tetragonal Zn3Cd2Cu2O8 in No. 123 was studied in ML-r²SCAN, where its Poisson ratio (ν) equals 0.377. Ra3SrNb2O9 in P-3m1 was studied in ML-r²SCAN, where its Poisson ratio (ν) equals 0.273. Within ML-r²SCAN, trigonal PrZr3Sc6In2Pd in No. 156 is found to have a Poisson ratio (ν) of 0.281. Ni4OCl6 in C2/c was studied in ML-r²SCAN+U, where its Poisson ratio (ν) equals 0.283.